All results below come from a machine-learned surrogate that estimates what the named method would give; none is a calculation or measurement. Some random noise has been added.

If you need the binding energy (neutral pair relative to its separate neutral parts, positive if bound) for SiGe containing B on the Ge sublattice and a single Zr atom replacing Ge as nearest neighbours, ML-estimated HSE06 gives 0.7 eV.
The ML-estimated HSE06 value of the defect-pair binding energy (all species neutral, positive for attraction) for the first-neighbour pair formed by an extra vanadium atom between lattice sites and the Te_S substitutional defect in ZnS (F-43m) is about 0.5 eV.
The ML-estimated r2SCAN functional places the segregation energy (energy change on moving the dopant from inside the semiconductor to its most stable interface site) for one C atom in place of a host Ge atom at the plane of contact between amorphous Al2Si2O7 and Ge(001) (remark: an idealized interface; a learned potential made the glass) at about -0.2 eV.
Result for In(101) bonded to Al-ended 211 MAX-type Ti2AlN(0001) with a sheet density of 2.9e14 S atoms per cm² in between (remark: not checked against measurements), ML-estimated r2SCAN level, relaxed film-substrate work of separation: 0.2 J/m².
Note that the ML-estimated r2SCAN solute segregation energy (energy with the dopant at its preferred interface site less that with it in the semiconductor) for Fe at an interstitial site at the interface that Ge(001) forms with Pt (remark: an idealized interface) is about -1.7 eV.
